{"compound": "Mg2O(SO4)", "space_group": "C2/m", "method": "ML-DFT-r2SCAN", "estimated bandgap [eV]": 5.2}
{"compound": "PaNb3O6", "space_group": "R-3", "method": "ML-DFT-r2SCAN", "estimated bandgap [eV]": 0.6}